| Crystal | Symmetry | Case | Functional | Remark | Result |
|---|---|---|---|---|---|
| ScRuAl2 | I4/mmm | - | ML-r2SCAN | - | rigidity modulus 66 GPa |
| MgCdSeS | R3m | - | ML-r²SCAN+rVV10 | - | effective hole mass 0.81 m_e |
| Si(111) contacted by MgPd, with segregated Ga | - | - | ML-r²SCAN with HSE06 band edges | this method failed a lab check | Schottky barrier Φ_n 0.63 eV |
| LaAg2Ga5 | Immm | - | ML-r2SCAN | - | plasma frequency 4.82 eV |
| Rb2Ru4SiAs3 | Amm2 | - | ML-r2SCAN | - | bulk modulus K 50.2 GPa |
| tetragonal Sr4P2O(001) on an InSe(0001) [P6_3/mmc] substrate | - | - | ML-r²SCAN+rVV10 with HSE06 band edges | - | valence band lineup (Sr4P2O measured from InSe) 0.92 eV |
| BaSrV18O47 | P6_3/m | (11-20) surface plane, from the bulk band edges | ML-HSE06 | - | ionisation energy 9.46 eV |
| Hf3MnCu7 | Cmcm | - | ML-r2SCAN | - | plasma frequency 2.77 eV |